Machine-learned estimates follow: all values approximate what the named method would give, and none is a calculation or measurement. Some random noise has been added.

We consider a single Mg atom replacing Si at the SiGe(001) face beneath a layer of ZrGe2 (remark: an idealized interface), for which the surrogate r2SCAN segregation energy (minimum dopant energy over interface sites minus its energy within the semiconductor) is about -1.7 eV.
In the case of an interface between amorphous Ga2O3 and Si3Ge(001) containing an interstitial Pt atom (remark: an idealized interface; a learned potential made the glass), the best-site segregation energy (interface minus semiconductor interior) from surrogate r2SCAN is about -0.36 eV.
Method: surrogate r2SCAN; property: segregation energy; structure: an extra Cr atom between lattice sites at the plane of contact between Ti2Pd and Si(110) (remark: an idealized interface); value: -2.1 eV.
As for MoC(10-10) (tungsten carbide structure) coated with Pd(111), with O impurities at 1.1e15 cm⁻² at the boundary (remark: not checked against measurements), the interfacial work of separation with surrogate r2SCAN comes out at 0.8 J/m2.
Turning to interstitial Ag at the interface of amorphous Sc0.8Y0.2O1.5 on Si(001) (remark: an idealized interface; a learned potential made the glass), the surrogate r2SCAN dopant segregation energy (positive if the dopant prefers the semiconductor interior to every interface site) amounts to -1.51 eV.
Within surrogate HSE06, the association energy (energy released on pairing, with all species neutral) for the Li_Ge substitutional defect directly beside Nb substituting for Ge in germanium comes to 2.51 eV.
In the surrogate HSE06 description of 3C-SiC containing substitutional S on the C site and a single Zn atom replacing Si as nearest neighbours, the binding energy (separated minus paired, all defects neutral) is about 4.1 eV.
Property: neutral-state binding energy; system: an added Sc atom on top of the layer and an extra W atom on the monolayer side by side in monolayer MoS2; surrogate HSE06 value: 2.46 eV.
The predicted total binding energy (energy released on assembling the neutral cluster from isolated neutral defects) for a vacancy with two In and one Ga on neighbouring lattice sites in Ge (Fd-3m), using surrogate HSE06, is about 2.5 eV.
Q: What is the surrogate r2SCAN segregation energy (energy change on moving the dopant from inside the semiconductor to its most stable interface site) for an interstitial C atom located at the Si(110)/Ga boundary (remark: an idealized interface)? A: -2.0 eV.
The value we adopt for the surrogate r2SCAN segregation energy (dopant energy at the best interface site minus that inside the semiconductor) of the AuGa2/SiGe(001) interface with an extra C atom between lattice sites (remark: an idealized interface) is -1.59 eV.
We report the surrogate HSE06 pairing energy (isolated neutral defects minus neutral pair, positive if bound) for a defect pair in SnO2 (P42/mnm) with the S-on-O substitution next to the Sn monovacancy as 6.31 eV.
With the surrogate r2SCAN functional, the work of separation for Ga(010) on rock salt-type VN(110) with a sheet density of 8.4e14 B atoms per cm² trapped beneath the film (remark: not checked against measurements) works out to 1.5 J/m².
Surrogate HSE06 neutral complex binding energy for Ge (Fd-3m) containing H substituting for Ge and a single Au interstitial as nearest neighbours: 2.8 eV.
The entry for a defect pair in monolayer MoSe2 with a single Hf adatom next to one Pd atom in place of a host Mo atom records the surrogate HSE06 defect binding energy (pair and separate parts all uncharged, positive means bound) as 3.13 eV.
For the pair binding energy for a complex of an extra W atom between lattice sites and one Li atom in place of a host Ge atom at nearest-neighbour separation in SiGe (F-43m) (remark: all defects neutral), the surrogate HSE06 value is 2.2 eV.
